Estimates from a network trained on simulations for possibly hypothetical materials

When monolayer SnS2 on Al(100) is calculated with ML-r²SCAN+rVV10, the work of adhesion W_adh for rigid separation is 7.55 J/m^2.
When single-layer ZrS3/ZrSiSe is calculated with ML-r²SCAN+rVV10, the work of adhesion W_adh for rigid separation is 0.30 J/m^2.
When single-layer ZrNCl/In(101) is calculated with ML-r²SCAN+rVV10, the work of adhesion W_adh for rigid separation is 0.32 J/m^2.
We ran ML-r²SCAN+rVV10 on single-layer ZrS3/NbN(100) and found that its work of adhesion W_adh for rigid separation is 2.65 J/m^2.